Estimated by a model fitted to DFT

crystal	space group	case	method	remark	(2-/1-) defect level above the top of the valence band [eV]
α-Al2O3	R-3c	Ba on Al's site next to Zn on Al's site	ML-HSE06	shallow levels aren't counted	2.38